Surrogate-model predictions

compound; theory; remark; work of separation [J m⁻²]
Pnma Co2Si(100) on Pm-3m YAg(100); ML-estimated r²SCAN+rVV10; -; 4.37
TiS₃(001) covered by NiAl(111); ML-estimated r²SCAN+rVV10; this method failed a lab check: work of separation; 1.72
Fd-3m Si(111) on I41/a CaWO4(101); ML-estimated r²SCAN+rVV10; -; 0.97
AgMg(110)/LaAlO₃(101̄0) interface; ML-estimated r²SCAN+rVV10; this method failed a lab check: a work of adhesion's change between two substrates; 0.94
Cu₂ZnSiTe₄(103) covered by CaSO₄(001); ML-estimated r²SCAN+rVV10; -; 0.28
Ia-3 La2O3(110) on Fm-3m PbF2(110); ML-estimated r²SCAN+rVV10; -; 1.44
Pm-3n Nb3Ge(100) on P-31m SrSb2O6(10-12); ML-estimated r²SCAN+rVV10; this method failed a lab check: work of separation; 3.58
NbIr₃(111) covered by V₃Ge(110); ML-estimated r²SCAN+rVV10; -; 5.2
TiN(001)/NbN(001) interface; ML-estimated r²SCAN+rVV10; this method has passed no lab check, and failed one on pairs that react; 1.18
W(110)/BaO-terminated BaZrO₃(001) interface; ML-estimated r²SCAN+rVV10; this method failed a lab check: a work of adhesion's change between two substrates; 1.04
CaZnF₄(101) covered by MgCu₂(111); ML-estimated r²SCAN+rVV10; this method failed a lab check: work of separation; 1.91
Pm-3m FeCo(110) on P4/mbm V3B2(201); ML-estimated r²SCAN+rVV10; -; 5.36
Fm-3m Pd(100) on Fd-3m LaRh2(111); ML-estimated r²SCAN+rVV10; -; 3.46
P4/mmm MnPt(001) on I41/amd Sn(100); ML-estimated r²SCAN+rVV10; -; 2.78
TmN(100) covered by Si₃Ge(110) [diamond structure (100)]; ML-estimated r²SCAN+rVV10; -; 1.92
Ta₃N₅(110) covered by In(101); ML-estimated r²SCAN+rVV10; this method failed a lab check: work of separation; 0.91
NbIr₃(111) covered by ThIr₅(0001); ML-estimated r²SCAN+rVV10; -; 5.77
K₂HgO₂(110) covered by Pt₃Ge₂(100); ML-estimated r²SCAN+rVV10; this method failed a lab check: work of separation; 1
Ru(0001)/HfSi(210) interface; ML-estimated r²SCAN+rVV10; this method has passed no lab check, and failed one on pairs that react; 4.24
MnIr(112) covered by ZrRh₃(100); ML-estimated r²SCAN+rVV10; -; 4.54
LiBr(100) covered by CuAl₂(101); ML-estimated r²SCAN+rVV10; this method failed a lab check: work of separation; 0.26
Ga(010)/Mg-terminated KMgF₃(001) interface; ML-estimated r²SCAN+rVV10; this method failed a lab check: a work of adhesion's change between two substrates; 0.3
Imm2 Cu2SnTe3(121) on P-3m1 AgScSe2(10-12); ML-estimated r²SCAN+rVV10; this method failed a lab check: work of separation; 0.52
Pm-3m MgAu(100) on Fm-3m LiCl(100); ML-estimated r²SCAN+rVV10; this method failed a lab check: work of separation; 0.38
LiO(112̄0) covered by LaCd(110); ML-estimated r²SCAN+rVV10; this method failed a lab check: work of separation; 5.28
Ca₄P₂O(001) covered by TaC(100); ML-estimated r²SCAN+rVV10; this method failed a lab check: work of separation; 0.85
ZnGa₂O₄(100) covered by Yb(100); ML-estimated r²SCAN+rVV10; this method failed a lab check: work of separation; 3.01
InP(110) covered by NbO(100); ML-estimated r²SCAN+rVV10; this method failed a lab check: work of separation; 2.54
Ti₈C₅(011̄2) covered by CrO₂(110); ML-estimated r²SCAN+rVV10; -; 5.84
Y(0001)/LiYF₄(112) interface; ML-estimated r²SCAN+rVV10; this method failed a lab check: a work of adhesion's change between two substrates; 0.88
cubic GeTe(110) covered by AlO₂H(100); ML-estimated r²SCAN+rVV10; -; 0.38
Imm2 SrSi6N8(010) on P63/mmc MoTe2(0001); ML-estimated r²SCAN+rVV10; -; 0.35